ordered YZrScAl₁.₅Ga₂.₅Cu₂ [P2/m] by ML-r2SCAN => reflectance (λ = 650 nm) 52.7 %
K₂PaPu₃N₁₂ [P2/m] by ML-r2SCAN => formation energy per atom including spin-orbit coupling -0.98 eV atom⁻¹